Rough figures, taken from calculations and perturbed at random

Compound  Symmetry  Case  Functional  Remark  Result
cubic CaF2  Fm-3m, #225  Va_F–La_Ca center  approximate HSE06  -  binding energy (positive if they attract) (La_Ca(0) + v_F(-1) → La_Ca–v_F(-1)) 0.59 eV
cubic BN  F-43m, #216  F_i migration, zinc-blende, charge state -1  approximate r²SCAN  r2SCAN's barrier changed by -0.42 eV from the smaller supercell to the larger, so it may not be converged in the cell's size  migration barrier (in all three dimensions) 1.05 eV
cubic Ta  Im-3m, #229  vacancy-mediated Al diffusion on the Ta sublattice, bcc  approximate r²SCAN  -  migration barrier (in all three dimensions) 0.84 eV
InP  -  Sn_In–C_P center  approximate HSE06  -  binding energy (positive if they attract) (C_P(-1) + Sn_In(+1) → C_P–Sn_In(0)) 0.43 eV
SiGe  F-43m  Ag migration by the interstitial mechanism, ordered zinc-blende, charge +1  approximate HSE06  -  migration barrier (in all three dimensions) 0.32 eV
monoclinic HfO2  P2_1/c, #14  O_i–Zr_Hf center  approximate HSE06  -  binding energy (positive if they attract) (Fermi level at mid-gap) -0.08 eV
ZnTe  -  Sn_i migration, charge state +2  approximate HSE06  -  migration barrier (in all three dimensions) 1.39 eV
4H-SiC  -  O_i–Ti_Si center  approximate HSE06  -  transition level above valence band (0/-2) 2.89 eV
zircon (ZrSiO4)  -  H_i–H_i center  approximate HSE06  -  transition level above valence band (+2/0) 4.08 eV
BAs  F-43m  Ta migration by the interstitial mechanism, zinc-blende, charge 0, unpaired electrons: 1  approximate r²SCAN  -  migration barrier (in all three dimensions) 2.51 eV
α-quartz SiO2  -  K_i–S_O center  approximate HSE06  S_O–K_i(+1) is lower with its parts further apart  binding energy (positive if they attract) (Fermi level at mid-gap) 0.04 eV
GaN  -  Ca_Ga–As_N center  approximate HSE06  As_N–Ca_Ga(+4) can rearrange into a lower defect; As_N–Ca_Ga(+4) may not be converged; As_N–Ca_Ga can rearrange into a lower defect; the host may rearrange around As_N–Ca_Ga(+4)  binding energy (positive if they attract) (As_N(+1) + Ca_Ga(+1) + 2 h⁺ → As_N–Ca_Ga(+4)) 1.67 eV
tetragonal SnO  P4/nmm, #129  interstitial vanadium diffusion, tetragonal, charge state +2, unpaired electrons: 3  approximate r²SCAN  -  migration barrier (within the (0 0 1) plane) 1.44 eV
rhombohedral perovskite LaAlO3  -  Si_Al–Hf_Al center  approximate HSE06  -  binding energy (positive if they attract) (between neutral defects) -0.57 eV
A-La2O3  -  Ge_La–F_O center  approximate HSE06  the host may rearrange around F_O–Ge_La(-2)  transition level above valence band (0/-2) 4.72 eV
cubic diamond (C)  -  P_C–As_C center  approximate HSE06  As_C–P_C(0) has rearranged away from the named sites; the host may rearrange around As_C–P_C(0)  binding energy (positive if they attract) (As_C(0) + P_C(0) → As_C–P_C(0)) 1.41 eV